Estimated by a model fitted to DFT

{"compound": "Ga4GeO8 (001)/Cu3TaTe4 (100) interface", "method": "ML-predicted r2SCAN+rVV10", "interface separation energy [J/m²]": 0.65}